Estimates, from a fitted model

# ML-estimated thermal conductivity [W m⁻¹ K⁻¹]; ML-estimated enthalpy of formation from the elements [eV/atom]; ML-estimated Young's modulus [GPa]; ML-estimated Debye temperature [K]; ML-estimated modulus of compression [GPa]
YScInHoSi4O14 | 3.55, -3.30, 175, 559, 162
lutetium bromide (LuBr3) | 1.48, -2.12, 24.0, 136, 17.7
Sc0.99Yb0.01BO3 | 21.8, -3.36, 220, 716, 168
Cu0.646Tl0.034Ag0.3InTe2 | 1.47, -0.31, 46.1, 180, 39.7
potassium cadmium chloride (K2CdCl4) | 1.17, -1.91, 22.6, 197, 18.8
intermetallic PrBiPd | 1.79, -1.06, 93, 215, 81
CuBi0.85La0.15SeO | 0.82, -0.92, 80, 245, 81
GePPd3 | 12.5, -0.54, 109, 236, 154